C12H12N2 (space group P-1), (100) slab by ML-r2SCAN+rVV10 -> IP 5.07 eV
LuOF (space group Pbcm), (100) slab by ML-r2SCAN+D4 -> IP 6.68 eV
CaHfN2 (space group P6_3/mmc), (11-22) slab by ML-r2SCAN -> IP 3.39 eV
Cs5ZrP3 (space group P2_1/c), (10-2) slab by ML-r2SCAN -> IP 1.74 eV